ML-DD-RSH-CAM gives a Sn_In center in ordered CuInTe₁.₅S₀.₅ (#5) (remark: further charges may be stable) a (+/0) thermodynamic transition level above the valence band edge of 0.95 eV.
ML-r2SCAN with HSE06 band edges gives the Ga₂AsSb(001)/VSb₂ interface (remark: this method failed a lab check) a Schottky barrier Φn of 0.25 eV.